{"compound": "Ga3SbTe3", "space_group": "No. 160", "system": "(10-14) face", "method": "ML-r2SCAN", "surface energy [J/m2]": 0.40}
{"compound": "NiPt2", "space_group": "No. 194", "system": "(10-11) face", "method": "ML-r2SCAN", "work function [eV]": 5.10}
{"compound": "GeHgNa2Se4", "space_group": "No. 82", "system": "(102) face", "method": "an ML model of the study of adsorption in HSE06+D4 (starting from r2SCAN+rVV10's structures)", "ΔE_S* (HSE06+D4) [eV]": 0.19}
{"compound": "SiMo", "space_group": "Cmmm", "system": "(201) surface", "method": "ML-RPBE", "N adsorption energy (RPBE) [eV]": -0.60}
{"compound": "Ga9Mn2V3", "space_group": "No. 71", "method": "ML-r2SCAN", "G-modulus [GPa]": 66}
{"compound": "β-In0.5Ga1.5O3/β-Al0.25In0.5Ga1.25O3 on β-Al0.5Ga1.5O3(−201)", "method": "an ML model of a dielectric-dependent hybrid + SOC", "remark": "this method failed a lab check", "band offset CBM(β-Al0.25In0.5Ga1.25O3) − CBM(β-In0.5Ga1.5O3) [eV]": 0.13}
{"compound": "monolayer Sb2Te3 on Ag(100)", "method": "ML-r2SCAN+rVV10 with HSE06 band edges", "remark": "this method failed a lab check", "n-SBH [eV]": -0.30}
{"compound": "Rh(111) on YTaO4(010) (M′-fergusonite structure)", "method": "ML-r2SCAN+rVV10 with HSE06 band edges", "n-SBH [eV]": 1.51}